Estimates, from a fitted model

For each compound: ML-estimated volume per atom [Å³]; ML-estimated formation energy [eV/atom]; ML-estimated thermal conductivity k [W m⁻¹ K⁻¹]; ML-estimated bulk modulus [GPa]
SrHg2.4Mg3.6Ga6Se16: 26, -0.92, 0.75, 39
LiCa4Hf3Br3N6: 17.3, -1.80, 2.3, 75
V14CoH24Cl3O4: 9.0, -0.68, 3.5, 66
Rb4Mn2PdF12 (I41/amd, tetragonal): 16.4, -2.77, 1.3, 35
RbCs2Br3O9 (P21/c, monoclinic): 19.9, -0.77, 0.8, 17
NaYbAl2Ge2O9: 12.5, -2.84, 3.5, 110
LaGdS3: 24, -2.39, 1.3, 78
SnP2: 21, -0.13, 15, 52
Mg2InPO4: 13.4, -2.48, 4.3, 90
GdGa2Ir: 18.4, -0.78, 12, 110
CrAg13O6: 15.4, -0.36, 0.9, 100
Sr2AgRhO6: 13.1, -1.67, 2.3, 130
HfP2H2SiO8: 12.2, -2.55, 2.9, 50
K2Ge2Pt: 28, -0.41, 2.0, 33
CaNiF4: 12.4, -3.20, 3.5, 90
Fe4.9Co0.1PB2: 9.7, -0.36, 12, 200
CaNdMn2O5: 12.2, -2.82, 3.0, 130
SmYS: 25, -1.67, 11, 70
Rb9In5Sb2P6: 34, -0.48, 1.0, 22
Cu2PO3: 11.9, -1.48, 1.7, 68
Sr2YO4: 16.0, -3.26, 2.0, 100
Cu2Cr3Se4: 18.2, -0.51, 1.3, 66
Cr6H18P3C5N2O21: 9.9, -1.37, 2.0, 34
Ce9Sb16Br3: 29, -1.18, 2.5, 61